Surrogate-model predictions

Crystal  Symmetry  System  Functional  Result
beta-N₄Si₃  -  Sc-vacancy pair (Sc_{Si}–V_{Si})  estimated HSE06  Eb (positive means attraction) for (Sc_{Si}-V_{Si})⁻⁵ formed from Sc_{Si}⁻¹ + V_{Si}⁻⁴ -1.27 eV
monoclinic HfO2  P21/c  Mn on Hf's site next to Zr on Hf's site  ML-HSE06  Eb (positive means attraction) for (Mn_{Hf}-Zr_{Hf})⁺¹ formed from Mn_{Hf}⁺¹ + Zr_{Hf}⁰ 0.03 eV